Approximate values: calculated results with some random noise added.

The approximate r2SCAN (VASP, relaxed, spin orbit: False) functional places the n-SBH change for the B dopant occupying Si site 4 in plane 2 of an amorphous Hf$_{0.50}$Si$_{0.50}$ contact to Si (1 Hf and 4 Si nearest neighbors, sample 1) at about 0.28 eV.
Entry for the AlAs$_{1-x}$P$_x$ (x = 0.125)–In$_x$Al$_{1-x}$As (x = 0.0625) heterointerface on a (001) GaAs substrate: approximate HSE06 + spin-orbit coupling E$_v$(first layer) - E$_v$(second layer) = -0.29 eV.
Within the approximate r2SCAN approximation, the partitioning energy (bulk Ge minus bulk Si) for the Ge/Si(111) heterostructure with an interfacial Ge or Si atom replaced by C (1.95×10¹⁴ per cm²) takes the value about 0.2 eV.
We consider P3121 BeF2(10-11) on C2/m Sc2Si2O7(010), for which the approximate r2SCAN+rVV10 with HSE06 band edges E$_c$(film) - E$_c$(substrate) is about 1.39 eV.
What does approximate HSE06 + spin-orbit coupling give for the E$_c$(second layer) - E$_c$(first layer) of Hg0.6875Mg0.3125Se/MgS0.625Te0.375 on CdS0.125Se0.875(110)? 1.82 eV.
For B for Si in plane 2 (site 4, with 4 Si as neighbours) at a contact of amorphous Pt0.50Si0.50 on Si, sample 2, the n-SBH change expected from approximate r2SCAN (VASP, relaxed) is 0.1 eV.
For a defect pair of a Cu interstitial and a N-on-O substitution in α-Al$_2$O$_3$ (R$\bar{3}$c) (remark: N_O–Cu_i(+5) may not be converged), approximate HSE06 gives the metastable (+5/+4) defect level above the top of the valence band as about 0.27 eV.
Property: association energy (positive if bound) for (Be$_\text{B}$–C$_\text{As}$) (q = 0) from Be$_\text{B}$ (q = -1) + C$_\text{As}$ (q = -1) + 2 h⁺; system: a defect pair of a C-on-As substitution and a Be-on-B substitution in cubic AsB (remark: Be_B–C_As(0) may not be converged); approximate HSE06 value: about 0.51 eV.
The approximate HSE06 number for the interface segregation energy with respect to a bulk-like site in GaAs of manganese sitting on aluminum or gallium sites where the AlAs layer meets the underlying GaAs(001) (1.56×10¹⁴ per cm²) is 0.08 eV.
The ΔE$_{seg}$ (bulk Ge → interface) for Br as an interstitial at the interface of Si0.5Ge0.5 on Ge(001) (0.78×10¹⁴ per cm²) (remark: the alloy is an ordered stand-in), according to approximate r2SCAN, is about -0.2 eV.
We consider the Ge–Si$_{1-x}$Ge$_x$ (x = 0.625) heterointerface on a (110) Ge substrate, for which the approximate HSE06 + spin-orbit coupling E$_v$(first layer) - E$_v$(second layer) is about 0.17 eV.
The approximate HSE06 number for the interface segregation energy with respect to a bulk-like site in GaN of scandium sitting on aluminum or gallium sites where the Al$_{0.25}$Ga$_{0.75}$N layer meets the underlying GaN(0001) (2.85×10¹⁴ per cm²) is 0.0 eV.
Note on a defect pair of a F-on-O substitution and a C-on-O substitution in sapphire (Al$_2$O$_3$) (remark: C_O–F_O(+7) has rearranged away from the named sites; C_O–F_O(+7) may not be converged; C_O–F_O(+5) may not be converged; the host may rearrange around C_O–F_O(+5)): (+7/+5) defect level below the bottom of the conduction band with approximate HSE06 is about 7.31 eV.
The approximate r2SCAN value of the partitioning energy (bulk Si$_{0.5}$Ge$_{0.5}$ minus bulk Si) for the Si$_{0.5}$Ge$_{0.5}$/Si(110) heterojunction with Be on an interfacial Ge or Si site (1.19×10¹⁴ per cm²) (remark: the alloy is an ordered stand-in) is -0.9 eV.
The activation barrier for 3D migration (upper bound) for P hopping between interstitial positions in ordered zinc-blende As$_2$GaIn (P$\bar{4}$m2, 1+ charge state), according to approximate r2SCAN, is about 1.50 eV.
For the Φ$_{Bn}$ of a film of ZrB$_2$(0001) (P6/mmm) on CeO$_2$(111) (Fm$\bar{3}$m) (remark: this method failed a lab check: a barrier's change between two metals on one substrate), approximate r2SCAN+rVV10 with HSE06 band edges yields about 0.71 eV.
In the approximate r2SCAN description of Mg substituting for Ge or Si at the interface between Si$_{0.5}$Ge$_{0.5}$ and the Ge(001) substrate (1.55×10¹⁴ per cm²) (remark: the alloy is an ordered stand-in), the ΔE$_{seg}$ (bulk Ge → interface) is 0.05 eV.
